Estimates, from a fitted model

# ML-estimated bandgap [eV]; ML-estimated formation enthalpy [eV/at.]
Ga0.5B1.5O3, 6.10, -2.58
Na$_{0.15}$Li$_{0.85}$Br, 7.14, -1.83
tetragonal AgAl$_{0.94}$Ga$_{0.06}$I$_4$ (P$\bar{4}$2c), 3.72, -0.69
Fe1.51Cr0.49O3, 1.83, -1.88
Dy$_{1.8}$Ho$_{0.2}$S$_2$O, 2.84, -2.93
Nd$_{1.48}$Bi$_{0.52}$S$_3$, 1.50, -1.82
Tb$_2$CdTe$_{1.2}$S$_{2.8}$, 2.02, -1.72
BaCo(CO$_3$)$_2$, 3.77, -2.02
Yb(AsS2)2, 1.53, -0.82
tetragonal Li$_2$WSe$_4$ (I$\bar{4}$2m), 1.89, -0.77
BeHgSe$_2$, 1.71, -0.53
ErCd$_6$Sb$_5$, 0.21, -0.26
CuInSe$_{0.6}$S$_{1.4}$, 1.31, -0.58
Li$_3$P$_{0.96}$As$_{0.04}$O$_4$, 7.76, -2.69
Mn0.1Fe0.9Si4P4, 1.11, -0.34
monoclinic BaPt$_{0.94}$Ir$_{0.06}$V$_2$O$_8$ (C2/m), 1.55, -2.19